Estimated by a model fitted to DFT

compound & method & remark & work of separation [J/m²] \\
\hline
AlTi$_4$N$_3$(0001) grown on Ta$_2$N(10$\bar{1}$0) & ML-r2SCAN+rVV10 & - & 4.42 \\
Ir$_2$Si(001) grown on Ta$_2$AlC(0001) & ML-r2SCAN+rVV10 & - & 5.6 \\
C2/c Cu6Sn5(001) on Pm-3m TbHg(100) & ML-r2SCAN+rVV10 & - & 2.71 \\
SrNbO$_3$(100) grown on Pd(100) & ML-r2SCAN+rVV10 & - & 3.22 \\
Ti$_3$AlN(111) grown on TaO$_2$(100) & ML-r2SCAN+rVV10 & - & 3.66 \\
FePt(101) grown on ScAlO$_3$(100) & ML-r2SCAN+rVV10 & this method failed a lab check: work of separation & 1.4 \\
NbB(010) grown on SrCO$_3$(101) & ML-r2SCAN+rVV10 & this method failed a lab check: work of separation & 0.89 \\
RbO(001) grown on Ge(100) & ML-r2SCAN+rVV10 & - & 0.44 \\
Ru(10$\bar{1}$0) grown on cubic ZnS(110) & ML-r2SCAN+rVV10 & this method failed a lab check: work of separation & 2.02 \\
Ta$_2$AlC(0001) grown on MoSi$_2$(101) & ML-r2SCAN+rVV10 & - & 4.82 \\
TiN(001)–VSi-terminated V$_3$Si(001) interface & ML-r2SCAN+rVV10 & this method has passed no lab check, and failed one on pairs that react & 2.56 \\
Hf(10$\bar{1}$0) grown on Li$_3$PO$_4$(100) & ML-r2SCAN+rVV10 & this method failed a lab check: work of separation & 1.85 \\
P63/mmc Sm(0001) on P6222 NbSi2(0001) & ML-r2SCAN+rVV10 & - & 3.13 \\
rock-salt NbN(100) grown on V(111) & ML-r2SCAN+rVV10 & - & 3.58 \\
NbIr(101) grown on Ti(10$\bar{1}$0) & ML-r2SCAN+rVV10 & - & 4.69 \\
VIr$_3$(110) grown on CuInS$_2$(110) & ML-r2SCAN+rVV10 & this method failed a lab check: work of separation & 2.86 \\
Al$_3$Sc(111)–K-terminated KMgF$_3$(001) interface & ML-r2SCAN+rVV10 & this method failed a lab check: a work of adhesion's change between two substrates & 0.32 \\
Pt$_2$Si(101) grown on ThTe(110) & ML-r2SCAN+rVV10 & - & 2.57 \\
hexagonal Co(0001) grown on BaO(100) & ML-r2SCAN+rVV10 & this method failed a lab check: work of separation & 0.8 \\
ZrTe(11$\bar{2}$0) grown on SiC$_2$N$_4$(110) & ML-r2SCAN+rVV10 & this method failed a lab check: work of separation & 0.88 \\
ZnP$_2$(001) grown on Ca$_2$SiO$_4$(100) & ML-r2SCAN+rVV10 & - & 0.96 \\
Hf$_5$Al$_3$N(10$\bar{1}$0) grown on CaIn$_2$P$_2$(10$\bar{1}$0) & ML-r2SCAN+rVV10 & this method failed a lab check: work of separation & 1.19 \\
YSi(111) grown on ZrSi$_2$(010) & ML-r2SCAN+rVV10 & - & 2.38 \\
AlB$_2$(0001) grown on polar orthorhombic ZrO$_2$(110) & ML-r2SCAN+rVV10 & this method failed a lab check: work of separation & 1.51 \\
TbZn(100) grown on Cu$_2$GeTe$_3$(010) & ML-r2SCAN+rVV10 & - & 2.25 \\
Na$_2$HgO$_2$(110) grown on Ba$_4$As$_2$O(110) & ML-r2SCAN+rVV10 & - & 0.53 \\
Ru$_5$Si$_3$(010) grown on CoSn$_2$(101) & ML-r2SCAN+rVV10 & - & 2.67 \\
ThN(100) grown on NbAu$_2$(11$\bar{2}$0) & ML-r2SCAN+rVV10 & - & 2.78 \\
RuAl$_2$(101) grown on YTaO$_4$(001) & ML-r2SCAN+rVV10 & - & 1.48 \\
Hf$_2$S(0001) grown on MoN(10$\bar{1}$0) & ML-r2SCAN+rVV10 & - & 4.68 \\
LaSe(100) grown on HgI$_2$(001) & ML-r2SCAN+rVV10 & this method failed a lab check: work of separation & 0.8 \\
TbHg(100) grown on MgSiN$_2$(010) & ML-r2SCAN+rVV10 & this method failed a lab check: work of separation & 2.91 \\